Machine-learning estimates, not calculations

Q: What does ML-predicted hybrid DFT (HSE06) give for a Mg$_{\mathrm{Ga}}$-Te$_{\mathrm{N}}$ pair in wurtzite GaN [P6$_3$mc]?
A: The association energy for Mg$_{\mathrm{Ga}}^{×}$ + Te$_{\mathrm{N}}^{••}$ + h⁺ ⇌ (Mg$_{\mathrm{Ga}}$–Te$_{\mathrm{N}}$)$^{•••}$ (energy released on pairing) is 1.8 eV.

Q: What does ML-predicted hybrid DFT (HSE06) give for Hf on Al's site next to Y on Al's site in alpha-Al2O3 [R-3c]?
A: The association energy for Hf$_{\mathrm{Al}}^{•}$ + Y$_{\mathrm{Al}}^{×}$ ⇌ (Hf$_{\mathrm{Al}}$–Y$_{\mathrm{Al}}$)$^{•}$ (energy released on pairing) is 0.19 eV.

Q: What does ML-estimated hybrid DFT (HSE06) give for interstitial Cr next to interstitial Fe in monoclinic HfO2 [P21/c]?
A: The association energy for Cr$_{\mathrm{i}}^{•••}$ + Fe$_{\mathrm{i}}^{•••}$ ⇌ (Cr$_{\mathrm{i}}$–Fe$_{\mathrm{i}}$)$^{••••••}$ (energy released on pairing) is -1.53 eV.

Task: estimate the surrogate hybrid DFT (HSE06) result for an Al$_{\mathrm{Cd}}$-Mg$_{\mathrm{Cd}}$ pair in sphalerite-type CdTe.
Answer: association energy for n-type limit, E$_F$ = E$_c$ (energy released on pairing) 0.06 eV